Machine-learning estimates, not calculations

Fm-3m Co(111) on F-43m ScNiSb(110) was studied in surrogate r2SCAN+rVV10 (remark: this method failed a lab check: work of separation), where its work of separation equals 2.9 J/m².
Within surrogate r2SCAN+rVV10, P63/mmc Ti2GaN(0001) on C2/m Ga4GeO8(20-1) (remark: this method failed a lab check: work of separation) is found to have a work of separation of 4.09 J/m².
Pm-3m TbHg(111) on I4/mcm Ta2Si(112) was studied in surrogate r2SCAN+rVV10, where its work of separation equals 3.37 J/m².
a film of CuAl₂ (211) (I4/mcm) on YOF (011̄2) (R3̄m) was studied in surrogate r2SCAN+rVV10 (remark: this method failed a lab check: work of separation), where its work of separation equals 1.07 J/m².
Within surrogate r2SCAN+rVV10, I4/mcm W5Si3(100) on Pm-3m TiRu(100) is found to have a work of separation of 3.64 J/m².
P63/mmc Nb2GaC(0001) on P63mc PbI2(0001) [4H polytype] was studied in surrogate r2SCAN+rVV10 (remark: this method failed a lab check: work of separation), where its work of separation equals 1.14 J/m².
Within surrogate r2SCAN+rVV10, a film of AgInO₂ (011̄2) (R3̄m) on Ca₄Sb₂O (001) (I4/mmm) is found to have a work of separation of 1.07 J/m².
Within surrogate r2SCAN+rVV10, a film of Ti₂O (0001) (P3̄m1) on ZnS (111)A (F4̄3m) (remark: this method failed a lab check: work of separation) is found to have a work of separation of 2.55 J/m².
Within surrogate r2SCAN+rVV10, Mg-terminated MgB₂ (0001) (aluminium diboride type) with a TiAl (101) overlayer (remark: this method has passed no lab check, and failed one on pairs that react) is found to have a work of separation of 2.39 J/m².
Within surrogate r2SCAN+rVV10, a film of Al (111) (Fm3̄m) on V₃Si (111) (Pm3̄n) is found to have a work of separation of 3.44 J/m².
Within surrogate r2SCAN+rVV10, O-terminated PtCoO₂ (011̄1) (delafossite type) with a Sc (0001) overlayer (remark: this method has passed no lab check, and failed one on pairs that react) is found to have a work of separation of 5.15 J/m².
a film of YCu₅ (112̄1) (P6/mmm) on Th (100) (Fm3̄m) was studied in surrogate r2SCAN+rVV10, where its work of separation equals 2.6 J/m².
a film of BaTe₃ (100) (P4̄2₁m) on AlP (111)B (F4̄3m) was studied in surrogate r2SCAN+rVV10, where its work of separation equals 0.77 J/m².
a film of Mo₃Te₄ (101̄1) (R3̄) on Ti₅Si₃ (101̄0) (P6₃/mcm) was studied in surrogate r2SCAN+rVV10, where its work of separation equals 2.16 J/m².
a film of ZrO₂ (110) (Pca2₁) on InGaAs₂ (100) (P4̄m2) [zincblende (110)] was studied in surrogate r2SCAN+rVV10, where its work of separation equals 0.78 J/m².
Within surrogate r2SCAN+rVV10, a film of Sb₂TeSe₂ (0001) (R3m) on CaCrO₄ (100) (I4₁/amd) is found to have a work of separation of 0.3 J/m².